Estimates, from a fitted model

For each compound: ML-estimated thermal expansion coefficient α [ppm/K]; ML-estimated thermal conductivity [W/(m K)]; ML-estimated Debye temperature [K]
RuO3 = 10 10.4 437
GdB6O12 (space group R3c) = 9 5.4 555
Lu3H2Br11 = 26 1.04 126
Mn2ReO6 = 9 4.07 452
Al0.2Fe0.8 (space group Im-3m) = 12 29.8 437
PdGa4 = 17 30.0 299
Fe2N0.5264Cl0.1316O0.262 = 14 4.50 386
ScAlB2S6 = 11 2.94 400
Cd0.7Mg0.3 = 27 63 217
Cu0.59Co0.41 = 16 94 378
Ba4ErB3O10 = 11 1.57 336
Cd0.67Mg0.33 = 27 62 219
Ca2HfO4 = 10 4.15 491
Sr3Eu4Ti4Sn3O23 = 8.0 2.34 476
SrInFeO4 = 10 4.22 434
Si3P4 = 6.2 12.0 494
Rb3In3P4H2O17 = 15 1.91 382
In3Fe2P5 = 11 4.94 313
MgTeO4 = 6.7 18.1 574
CoMoN2 = 7.8 32.7 546
TiZnSi3N6 = 5.0 8.0 763
Sn(WO4)2 = -6.0 4.47 311
H2O4GeSr = 14 2.35 407
GdY = 10 9.1 196
KNi3F7 = 16 3.38 429
Fe0.98NSc0.02 = 9 28.6 499
Bi2Ca3Si3O12 = 9 2.14 433
Ho0.6Lu0.4 = 10 10.7 180
Na0.99Fe0.9Ni0.1O2 = 11 5.9 465
CeGe0.06C1.94 = 10 13.5 312
Sc2MgSi = 12 9.0 446
La2B0.0295C2.9195 = 10 3.00 347